Q: What does ML-DFT (r2SCAN) give for the (001) facet of SrMn2SiNiO6 (No. 4)?
A: The surface energy σ is 0.99 J m⁻².

Q: What does ML-r2SCAN+U give for Fe4Pb9O24 (No. 8)?
A: The estimated VBM–CBM gap is 0.34 eV.

Task: estimate the ML-DFT (r2SCAN) result for Bi2Cu4DyCs8P7 (No. 38).
Answer: hole effective mass mp* 1.52 m₀

Task: estimate the ML-r2SCAN+rVV10 result for I4/mcm TiSb2 (101) grown on P6_3/mmc Ti (0001) (remark: this method failed a lab check).
Answer: W_sep 3.16 J m⁻²

Task: estimate the ML-DFT (r2SCAN) result for the (110) surface of KLaCr2O8 (P21/c).
Answer: ionization energy 7.36 eV

Q: What does ML-DFT (r2SCAN) give for Ca3Y10In3Ag9Ge2Ir2 (No. 69)?
A: The plasma frequency ωp is 2.38 eV.

Q: What does ML-DFT (r2SCAN) give for the (10-11) facet of ScAgSe2 (No. 164) (from the bulk band edges)?
A: The ionization energy is 5.44 eV.

Task: estimate the ML-r2SCAN with HSE06 band edges result for an As_i center in Ga8SbAs7 (No. 216) (in the growth environment that most promotes this defect) (remark: further charges may be stable).
Answer: defect formation energy at mid-gap 3.78 eV